Neural-network predictions for known or invented materials (not first-principles results):

monoclinic NaPb2Se2Te2Zr in Cm
functional: ML-r2SCAN
energy of the lowest-lying plasmon: 13 eV

cubic GeTi in P2_13
functional: ML-r2SCAN
energy of the lowest-lying plasmon: 18 eV

Ta4MnC3 in P63/mmc
functional: ML-r2SCAN
energy of the lowest-lying plasmon: 23 eV

monoclinic TaZr5 in Cm
functional: ML-r2SCAN
energy of the lowest-lying plasmon: 16 eV

cubic InPdRhTi in F-43m
functional: ML-r2SCAN
energy of the lowest-lying plasmon: 13 eV

EuCu in Pm-3m
functional: ML-r2SCAN
energy of the lowest-lying plasmon: 10 eV

tetragonal GeRh12Sn2Ti3Zn6 in P4/mmm
functional: ML-r2SCAN
energy of the lowest-lying plasmon: 16 eV

monoclinic Co3In8Pd9Zn4 in Cm
functional: ML-r2SCAN
energy of the lowest-lying plasmon: 12 eV